Predictions of a model fitted to DFT for real and hypothetical materials (not simulated directly)

compound  symmetry  functional  hole mass [m_e]
NaCa2Br5  Cmcm  ML-r2SCAN+rVV10  2.49
Cu$_{3}$PVO$_{8}$  No. 1  ML-r2SCAN meta-GGA  9.0
Ag$_{2}$In$_{2}$Te$_{3}$Se  No. 5  ML-r2SCAN meta-GGA  0.45
K$_{3}$UIn$_{3}$Ga$_{9}$S$_{16}$  No. 62  ML-r2SCAN+rVV10  22.0
Li2CaTa2O7  I4/mmm  ML-r2SCAN meta-GGA  2.66
Ca$_{4}$La$_{3}$B$_{2}$PdN$_{9}$  No. 2  ML-r2SCAN meta-GGA  2.13
Lu$_{2}$Zn$_{2}$O$_{5}$  No. 15  ML-r2SCAN meta-GGA  1.87
NbCu2NdBa2O8  P4/mmm, tetragonal  ML-r2SCAN+U  0.61
BaTa2Bi2Te3Se6  Cmc21  ML-r2SCAN meta-GGA  0.82
RbAg$_{2}$Br$_{2}$Cl  No. 11  ML-r2SCAN+rVV10  2.55
C$_{13}$H$_{13}$NO$_{4}$  No. 5  ML-r2SCAN+rVV10  9.0
Sr$_{2}$Sn  No. 62  ML-r2SCAN meta-GGA  0.45
Ca$_{3}$Sm$_{2}$BiBO$_{9}$  No. 2  ML-r2SCAN meta-GGA  2.48
Th2ZrO6  C2/c  ML-r2SCAN meta-GGA  2.39
C14H12N2O4SZn  P-1  ML-r2SCAN+rVV10  8.2
U2PtO6  Immm  ML-r2SCAN+U  2.37
C$_{12}$H$_{11}$N$_{3}$O$_{7}$  No. 2  ML-r2SCAN+rVV10  10.4
La$_{3}$Ta$_{2}$O$_{2}$N$_{5}$  No. 15  ML-r2SCAN meta-GGA  1.18
RhVO4  Pnc2  ML-r2SCAN meta-GGA  2.32
C10H17BN4O5  P21  ML-r2SCAN+rVV10  9.4
Na$_{2}$(NH$_{3}$)$_{8}$P$_{3}$H$_{3}$  No. 11  ML-r2SCAN+rVV10  4.4
K$_{2}$Na$_{4}$Zn$_{2}$O$_{5}$  No. 136  ML-r2SCAN meta-GGA  9.3
Tl$_{2}$AgI$_{3}$  No. 148  ML-r2SCAN+rVV10  1.10
GaNb$_{3}$N$_{6}$  No. 1  ML-r2SCAN meta-GGA  1.62
La$_{3}$BiSe$_{3}$  No. 198  ML-r2SCAN+rVV10  0.71
LiNpF$_{6}$  No. 225  ML-r2SCAN meta-GGA  31.3
Be$_{2}$SeS  No. 122  ML-r2SCAN meta-GGA  0.67
Ca$_{2}$BiScS$_{6}$  No. 14  ML-r2SCAN meta-GGA  1.34
RhTaO4  P-421m  ML-r2SCAN meta-GGA  2.85
Rb$_{4}$CoF$_{7}$  No. 2  ML-r2SCAN+U  38
EuBS$_{3}$O$_{12}$  No. 15  ML-r2SCAN meta-GGA  19.1
cesium trivanadate  No. 164  ML-r2SCAN meta-GGA  3.7